Properties predicted by machine learning for known or invented materials (not calculations).

When I-42d ZnGeP2 (100)/I-42d ZnSnSb2 (100), lattice match 3 is calculated with ML-r2SCAN+rVV10 (remark: this method failed a lab check), the ideal work of separation (W_sep) is 1.02 J/m².
We ran ML-DFT-r2SCAN on the (010) surface of MnFe5 (Cmmm) and found that its work function Φ is 4.46 eV.
We ran ML-DD-RSH-CAM on a S vacancy in ordered Mg0.9375Zn0.0625S (Cmm2) (remark: further charges may be stable) and found that its (+/0) level relative to the valence band maximum is 3.11 eV.
When Pnma SnSe (100)/R3m ZrCl2 (0001) is calculated with ML-r2SCAN+rVV10 (remark: this method failed a lab check), the ideal work of separation (W_sep) is 0.28 J/m².
When GaP2 (P43212) is calculated with ML-DFT-HSE06, the optical permittivity ε_opt is 9.5.
We ran ML-DFT-r2SCAN on the (110) facet of RhCo2Li (C2/m) and found that its work function Φ is 3.48 eV.
We ran ML-r2SCAN+rVV10 with HSE06 band edges on the La2SiO5 (−101) (X1 oxyorthosilicate structure)–Au (001) interface and found that its barrier height Φ_Bn is 3.55 eV.
When Y3Au2 on 3C-SiC(001) is calculated with ML-DFT-r2SCAN, the areal energy density of the interface is 1.40 J/m².